Estimated by a model fitted to DFT

[estimated DFT (r2SCAN)] hexagonal SiC (P6₃mc), vacancy-assisted diffusion of substitutional Y on C sites, 4H, singly positive: migration barrier = 5.63 eV
[ML-hybrid DFT (HSE06)] YOF (R-3m), Te migration by the interstitial mechanism, rhombohedral, charge 0: migration barrier = 1.32 eV
[ML-predicted hybrid DFT (HSE06)] ZnO (P63mc), As migration by the vacancy mechanism, wurtzite, on O's site, paired with a vacancy of O, charge +1: migration barrier = 2.06 eV
[ML-estimated DFT (r2SCAN)] tetragonal ZrSiO₄ (I4₁/amd), vacancy-assisted diffusion of substitutional S on O sites, zircon-type, doubly positive: migration barrier = 2.34 eV
[ML-predicted hybrid DFT (HSE06)] cubic GaAs (F4̄3m), vacancy-assisted diffusion of substitutional Ni on Ga sites, zinc-blende, net charge 0: migration barrier = 2.34 eV
[estimated DFT (r2SCAN)] cubic Sc₂O₃ (Ia3̄), vacancy-assisted diffusion of substitutional C on O sites, bixbyite, doubly negative: migration barrier = 3.06 eV
[surrogate DFT (r2SCAN)] tetragonal GeO₂ (P4₂/mnm), S diffusing interstitially, rutile, doubly positive: migration barrier = 1.47 eV
[ML-DFT (r2SCAN)] cubic Ge (Fd3̄m), Fe diffusing interstitially, diamond-cubic, doubly positive: migration barrier = 0.41 eV
[estimated hybrid DFT (HSE06)] cubic Y₂O₃ (Ia3̄), vacancy-assisted diffusion of substitutional Cu on Y sites, bixbyite, net charge -5: migration barrier = 2.17 eV